Neural-network predictions for known or invented materials (not calculations).

| Crystal | Method | Unrelaxed W$_{sep}$ [J/m2] |
|---|---|---|
| 1L-SnO/Ti$_{3}$C$_{2}$Cl$_{2}$ interface | ML-r2SCAN+rVV10 | 0.2 |
| monolayer SnS on AuIn2(111) | ML-r2SCAN+rVV10 | 0.6 |
| monolayer h-BN on Ti2CCl2 | ML-r2SCAN+rVV10 | 0.3 |
| 1L-phosphorene/VN(100) interface | ML-r2SCAN+rVV10 | 0.8 |
| monolayer BiOCl on TaN(100) | ML-r2SCAN+rVV10 | 1.2 |
| 1L-ZrS$_{3}$/Pd(100) interface | ML-r2SCAN+rVV10 | 2.3 |
| 1L-MoSi$_{2}$N$_{4}$/PdTe$_{2}$ interface | ML-r2SCAN+rVV10 | 0.3 |
| 1L-ZrNCl/Cu(100) interface | ML-r2SCAN+rVV10 | 0.4 |
| 1L-h-BN/CoSi$_{2}$(111) interface | ML-r2SCAN+rVV10 | 0.3 |
| 1L-BiOBr/Fe(110) interface | ML-r2SCAN+rVV10 | 0.6 |
| 1L-SnS/Ir(100) interface | ML-r2SCAN+rVV10 | 2.9 |
| 1L-Sb$_{2}$Te$_{3}$/NiSi$_{2}$(110) interface | ML-r2SCAN+rVV10 | 0.6 |
| 1L-α-In$_{2}$Se$_{3}$ (tetrahedral In down)/Re(0001) interface | ML-r2SCAN+rVV10 | 3.0 |
| 1L-α-In$_{2}$Se$_{3}$ (tetrahedral In down)/Pd(111) interface | ML-r2SCAN+rVV10 | 1.2 |
| monolayer MoSSe (S side down) on Rh(111) | ML-r2SCAN+rVV10 | 1.6 |
| 1L-PtS$_{2}$/Mo(111) interface | ML-r2SCAN+rVV10 | 4.4 |
| 1L-PdSe$_{2}$/Sb(0001) interface | ML-r2SCAN+rVV10 | 0.3 |
| 1L-GaTe/AuIn$_{2}$(111) interface | ML-r2SCAN+rVV10 | 0.3 |
| monolayer MoSe2 on WSi2(110) | ML-r2SCAN+rVV10 | 0.8 |
| 1L-BiOBr/Zr(0001) interface | ML-r2SCAN+rVV10 | 1.6 |
| 1L-MoSi$_{2}$N$_{4}$/Pt(111) interface | ML-r2SCAN+rVV10 | 0.5 |
| 1L-SnO/Sn(100) interface | ML-r2SCAN+rVV10 | 0.4 |
| 1L-InSe/Ca$_{2}$N interface | ML-r2SCAN+rVV10 | 2.4 |
| 1L-MoSSe (Se side down)/V(110) interface | ML-r2SCAN+rVV10 | 1.8 |
| 1L-BiOBr/Pd(111) interface | ML-r2SCAN+rVV10 | 0.6 |
| 1L-PbI$_{2}$/Rh(110) interface | ML-r2SCAN+rVV10 | 1.7 |
| 1L-MoTe$_{2}$/Td-WTe$_{2}$ interface | ML-r2SCAN+rVV10 | 0.3 |
| 1L-GaS/TaN(110) interface | ML-r2SCAN+rVV10 | 2.8 |
| 1L-Bi$_{2}$Te$_{3}$/ZrC(100) interface | ML-r2SCAN+rVV10 | 0.5 |
| monolayer SnO on HfTe2 | ML-r2SCAN+rVV10 | 0.2 |
| 1L-BiOCl/CoSi$_{2}$(111) interface | ML-r2SCAN+rVV10 | 0.3 |
| 1L-GeS/Rh(100) interface | ML-r2SCAN+rVV10 | 3.8 |